Task: estimate the ML-r2SCAN with HSE06 band edges result for a Ga self-interstitial in triclinic GaVO4 (P-1, #2) (optimal growth conditions for forming the defect) (remark: further charges may be stable).
Answer: defect formation energy of the 0 charge state for E_F at the valence band edge 3.13 eV

Task: estimate the ML-r2SCAN with HSE06 band edges result for Zr vacancy in ZrMo2O8 (C2/c) (in the growth that favours it most) (remark: further charges may be stable).
Answer: defect formation energy of the 0 charge state for E_F at the valence band edge 7.57 eV

Task: estimate the ML-r2SCAN with HSE06 band edges result for Ti on V's site in Ca4AlVO9 (P422) (in the growth that favours it most) (remark: further charges may be stable).
Answer: defect formation energy of the 0 charge state for E_F at the valence band edge 1.15 eV

Q: What does ML-r2SCAN+rVV10 with HSE06 band edges give for substitutional As on the Sn site in tetragonal CdSnP2 (I-42d, #122) (optimal growth conditions for forming the defect) (remark: further charges may be stable)?
A: The defect formation energy of the 0 charge state for E_F at the valence band edge is 1.45 eV.

Q: What does ML-r2SCAN+rVV10 with HSE06 band edges give for S on P's site in In3AsP2 (Cc) (in the growth that favours it most) (remark: further charges may be stable)?
A: The defect formation energy of the 0 charge state for E_F at the valence band edge is 0.45 eV.

Task: estimate the ML-r2SCAN+rVV10 with HSE06 band edges result for substitutional Mn on the Ga site in chalcopyrite-ordered In0.5Ga0.5As (optimal growth conditions for forming the defect) (remark: further charges may be stable).
Answer: defect formation energy of the 0 charge state for E_F at the valence band edge 0.75 eV

Task: estimate the ML-r2SCAN with HSE06 band edges result for Si on Al's site in Al2CS (P-4m2) (in the growth that favours it most) (remark: further charges may be stable).
Answer: defect formation energy of the 0 charge state for E_F at the valence band edge 0.56 eV

Q: What does ML-r2SCAN with HSE06 band edges give for a K-site vacancy in orthorhombic KNaCaTaAs3 (Pnma, #62) (optimal growth conditions for forming the defect) (remark: further charges may be stable)?
A: The defect formation energy of the 0 charge state for E_F at the valence band edge is 1.28 eV.

Q: What does ML-r2SCAN with HSE06 band edges give for substitutional Li on the Zn site in tetragonal ZnGeP2 (I-42d, #122) (optimal growth conditions for forming the defect) (remark: further charges may be stable)?
A: The defect formation energy of the 0 charge state for E_F at the valence band edge is 1.22 eV.

Task: estimate the ML-r2SCAN with HSE06 band edges result for substitutional Zr on the Sc site in orthorhombic ordered Sc0.5In0.5N (Pmc2_1, #26) (optimal growth conditions for forming the defect) (remark: further charges may be stable).
Answer: defect formation energy of the 0 charge state for E_F at the valence band edge 0.75 eV

Q: What does ML-r2SCAN with HSE06 band edges give for substitutional N on the S site in rhombohedral Co3InSnS2 (R-3m, #166) (optimal growth conditions for forming the defect) (remark: further charges may be stable)?
A: The defect formation energy of the 0 charge state for E_F at the valence band edge is 1.95 eV.

Task: estimate the ML-r2SCAN+rVV10 with HSE06 band edges result for a S self-interstitial in monoclinic Al3Ag3Hg2P2S6 (P2_1, #4) (optimal growth conditions for forming the defect) (remark: further charges may be stable).
Answer: defect formation energy of the 0 charge state for E_F at the valence band edge 1.39 eV

Q: What does ML-r2SCAN+rVV10 with HSE06 band edges give for substitutional F on the S site in monoclinic Cu2CdSnTe3S (Cm, #8) (optimal growth conditions for forming the defect) (remark: further charges may be stable)?
A: The defect formation energy of the 0 charge state for E_F at the valence band edge is 1.64 eV.

Task: estimate the ML-r2SCAN with HSE06 band edges result for substitutional P on the S site in triclinic Cs2MgS3 (P-1, #2) (optimal growth conditions for forming the defect) (remark: further charges may be stable).
Answer: defect formation energy of the 0 charge state for E_F at the valence band edge 2.34 eV

Q: What does ML-r2SCAN with HSE06 band edges give for substitutional F on the Se site in monoclinic NaBiSe2 (C2/c, #15) (optimal growth conditions for forming the defect) (remark: further charges may be stable)?
A: The defect formation energy of the 0 charge state for E_F at the valence band edge is 1.26 eV.

Task: estimate the ML-r2SCAN with HSE06 band edges result for substitutional Zr on the Ho site in cubic Ho12GeO20 (I23, #197) (optimal growth conditions for forming the defect) (remark: further charges may be stable).
Answer: defect formation energy of the 0 charge state for E_F at the valence band edge 1.82 eV

Task: estimate the ML-r2SCAN with HSE06 band edges result for antisite Zr on the Sr sublattice in monoclinic SrZr4O9 (C2, #5) (optimal growth conditions for forming the defect) (remark: further charges may be stable).
Answer: defect formation energy of the 0 charge state for E_F at the valence band edge 1.78 eV

Q: What does ML-r2SCAN+rVV10 with HSE06 band edges give for substitutional Ti on the Al site in orthorhombic AuAlTe2 (Ibam, #72) (optimal growth conditions for forming the defect) (remark: further charges may be stable)?
A: The defect formation energy of the 0 charge state for E_F at the valence band edge is 1.14 eV.

Q: What does ML-r2SCAN with HSE06 band edges give for Li on Zn's site in Li2ZnSnSe4 (I-42m) (in the growth that favours it most) (remark: further charges may be stable)?
A: The defect formation energy of the 0 charge state for E_F at the valence band edge is 0.98 eV.

Q: What does ML-r2SCAN+rVV10 with HSE06 band edges give for substitutional vanadium on the Ge site in tetragonal GeSe2 (I-42d, #122) (optimal growth conditions for forming the defect) (remark: further charges may be stable)?
A: The defect formation energy of the 0 charge state for E_F at the valence band edge is 0.75 eV.

Task: estimate the ML-r2SCAN with HSE06 band edges result for substitutional O on the S site in cubic IrPS (P2_13, #198) (optimal growth conditions for forming the defect) (remark: further charges may be stable).
Answer: defect formation energy of the 0 charge state for E_F at the valence band edge 1.15 eV

Q: What does ML-r2SCAN with HSE06 band edges give for Ge vacancy in Ti5SnGeO14 (Pmc21) (in the growth that favours it most) (remark: further charges may be stable)?
A: The defect formation energy of the 0 charge state for E_F at the valence band edge is 5.81 eV.

Q: What does ML-r2SCAN with HSE06 band edges give for a Ga-site vacancy in rhombohedral BaGa2Sb2O7 (R32, #155) (optimal growth conditions for forming the defect) (remark: further charges may be stable)?
A: The defect formation energy of the 0 charge state for E_F at the valence band edge is 4.79 eV.

Task: estimate the ML-r2SCAN+rVV10 with HSE06 band edges result for Sb on O's site in Sb2O3 (R-3m) (in the growth that favours it most) (remark: further charges may be stable).
Answer: defect formation energy of the 0 charge state for E_F at the valence band edge 2.78 eV

Q: What does ML-r2SCAN with HSE06 band edges give for substitutional Pr on the Ca site in orthorhombic CaTa2O6 (Amm2, #38) (optimal growth conditions for forming the defect) (remark: further charges may be stable)?
A: The defect formation energy of the 0 charge state for E_F at the valence band edge is 0.28 eV.

Task: estimate the ML-r2SCAN with HSE06 band edges result for a Mg-site vacancy in tetragonal MgLiAs (P4/nmm, #129) (optimal growth conditions for forming the defect) (remark: further charges may be stable).
Answer: defect formation energy of the 0 charge state for E_F at the valence band edge 2.05 eV

Task: estimate the ML-r2SCAN with HSE06 band edges result for Mo on As's site in Ti2Ir2BiAs (Pm) (in the growth that favours it most) (remark: further charges may be stable).
Answer: defect formation energy of the 0 charge state for E_F at the valence band edge 1.96 eV

Task: estimate the ML-r2SCAN with HSE06 band edges result for Cl on O's site in LaVO4 (I41/amd) (in the growth that favours it most) (remark: further charges may be stable).
Answer: defect formation energy of the 0 charge state for E_F at the valence band edge 1.96 eV

Q: What does ML-r2SCAN with HSE06 band edges give for substitutional B on the Ge site in cubic In2Ge2O7 (optimal growth conditions for forming the defect) (remark: further charges may be stable)?
A: The defect formation energy of the 0 charge state for E_F at the valence band edge is 2.67 eV.

Task: estimate the ML-r2SCAN with HSE06 band edges result for In on Cd's site in BaCd5O6 (C2/m) (in the growth that favours it most) (remark: further charges may be stable).
Answer: defect formation energy of the 0 charge state for E_F at the valence band edge -0.09 eV

Q: What does ML-r2SCAN with HSE06 band edges give for substitutional Mn on the vanadium site in monoclinic Sr2V2O7 (C2/m, #12) (optimal growth conditions for forming the defect) (remark: further charges may be stable)?
A: The defect formation energy of the 0 charge state for E_F at the valence band edge is 1.71 eV.

Task: estimate the ML-r2SCAN with HSE06 band edges result for interstitial H in Mg3V2O8 (R-3m) (in the growth that favours it most) (remark: further charges may be stable).
Answer: defect formation energy of the 0 charge state for E_F at the valence band edge 1.04 eV